A fitted model's guesses for possibly hypothetical materials.

PtIn2 on InAlAs2(001) by ML-r2SCAN with HSE06 band edges (remark: this method failed a lab check) => Schottky barrier to the conduction band 0.7 eV
ScGa/ZnO(000-1) by ML-r2SCAN with HSE06 band edges (remark: this method failed a lab check) => Schottky barrier to the conduction band -0.2 eV
TiGa3/InAlAs2(001) by ML-r2SCAN with HSE06 band edges (remark: this method failed a lab check) => Schottky barrier to the conduction band 0.5 eV
RhSn/AlGaN2(0001) by ML-r2SCAN with HSE06 band edges (remark: this method failed a lab check) => Schottky barrier to the conduction band 1.6 eV
PtSn2/diamond(111) by ML-r2SCAN with HSE06 band edges (remark: this method failed a lab check) => Schottky barrier to the conduction band 4.1 eV
Nb2AlC/H-terminated diamond(001) by ML-r2SCAN with HSE06 band edges (remark: this method failed a lab check) => Schottky barrier to the conduction band 4.9 eV
IrTe2/6H-SiC(000-1) by ML-r2SCAN with HSE06 band edges (remark: this method failed a lab check) => Schottky barrier to the conduction band 1.4 eV
LaC2/Si(111) by ML-r2SCAN with HSE06 band edges (remark: this method failed a lab check) => Schottky barrier to the conduction band 0.4 eV
Hf2Ni/c-BN(110) by ML-r2SCAN with HSE06 band edges (remark: this method failed a lab check) => Schottky barrier to the conduction band 3.3 eV
HfGe/4H-SiC(000-1) by ML-r2SCAN with HSE06 band edges (remark: this method failed a lab check) => Schottky barrier to the conduction band 1.1 eV
Ti3Pt/Ge(001) by ML-r2SCAN with HSE06 band edges (remark: this method failed a lab check) => Schottky barrier to the conduction band 0.4 eV
PdCu3/CdSe(000-1) by ML-r2SCAN with HSE06 band edges (remark: this method failed a lab check) => Schottky barrier to the conduction band 0.1 eV